compound	method	n-SBH [eV]
Rh (111) deposited on LaInO3 (100)	ML-r2SCAN+rVV10 with HSE06 band edges	1.84
Bi (0001) deposited on NaTaO3 (120)	ML-r2SCAN+rVV10 with HSE06 band edges	0.19
Rh (001) deposited on MgTiO3 (0001)	ML-r2SCAN+rVV10 with HSE06 band edges	1.98
Ag (111) deposited on Na2O (110)	ML-r2SCAN+rVV10 with HSE06 band edges	1.29
Re (0001) deposited on CaMoO4 (001)	ML-r2SCAN+rVV10 with HSE06 band edges	0.76
Cu (111) deposited on MgAl2O4 (001)	ML-r2SCAN+rVV10 with HSE06 band edges	3.35
Cd(0001) on GeO2(110) (rutile structure)	ML-r2SCAN+rVV10 with HSE06 band edges	0.22
Tl (0001) deposited on baddeleyite-type HfO2 (111)	ML-r2SCAN+rVV10 with HSE06 band edges	1.31
Ta (110) deposited on LaAlO3 (10−10)	ML-r2SCAN+rVV10 with HSE06 band edges	1.38
Pt3Sn(111) on HfO2(100) (polar orthorhombic hafnia structure)	ML-r2SCAN+rVV10 with HSE06 band edges	2.35
Co(0001) on Al2SiO5(101) (andalusite structure)	ML-r2SCAN+rVV10 with HSE06 band edges	2.93
Co (0001) deposited on PbWO4 (101)	ML-r2SCAN+rVV10 with HSE06 band edges	1.88
Tl(0001) on ZnO(11−20) (wurtzite structure)	ML-r2SCAN+rVV10 with HSE06 band edges	-0.07
Ta (110) deposited on GaPO4 (01−12)	ML-r2SCAN+rVV10 with HSE06 band edges	2.31
Rh (111) deposited on Y2SiO5 (−111)	ML-r2SCAN+rVV10 with HSE06 band edges	3.38
Tl (0001) deposited on CaWO4 (001)	ML-r2SCAN+rVV10 with HSE06 band edges	0.81
Sb(0001) on Al2O3(100) (β-gallia structure)	ML-r2SCAN+rVV10 with HSE06 band edges	3.10
Zr (0001) deposited on corundum-type In2O3 (0001)	ML-r2SCAN+rVV10 with HSE06 band edges	-0.65
Pd(111) on NaCl(001) (rock salt structure)	ML-r2SCAN+rVV10 with HSE06 band edges	3.19
Mo(110) on LaScO3(010) (orthorhombic perovskite structure)	ML-r2SCAN+rVV10 with HSE06 band edges	2.29
Rh (111) deposited on CaCO3 (10−14)	ML-r2SCAN+rVV10 with HSE06 band edges	3.99
TiAl(101) on Sn-ended CaSnO3(010) (orthorhombic perovskite structure)	ML-r2SCAN+rVV10 with HSE06 band edges	0.55
TiAl (101) deposited on YPO4 (100)	ML-r2SCAN+rVV10 with HSE06 band edges	3.06
Tl (0001) deposited on BaF2 (110)	ML-r2SCAN+rVV10 with HSE06 band edges	3.38
La (001) deposited on YF3 (001)	ML-r2SCAN+rVV10 with HSE06 band edges	2.56
Cu (111) deposited on MgF2 (101)	ML-r2SCAN+rVV10 with HSE06 band edges	3.37
Sn(100) on LaAlO3(11−20) (rhombohedral perovskite structure)	ML-r2SCAN+rVV10 with HSE06 band edges	1.37
Mo(110) on La2SiO5(100) (X1 oxyorthosilicate structure)	ML-r2SCAN+rVV10 with HSE06 band edges	2.12
Ir(001) on GaN(11−20) (wurtzite structure)	ML-r2SCAN+rVV10 with HSE06 band edges	1.52
Ir (001) deposited on BeAl2O4 (100)	ML-r2SCAN+rVV10 with HSE06 band edges	5.39
Y (0001) deposited on Ca-terminated CaZrO3 (010)	ML-r2SCAN+rVV10 with HSE06 band edges	0.74
CuPd (110) deposited on YAlO3 (001)	ML-r2SCAN+rVV10 with HSE06 band edges	3.94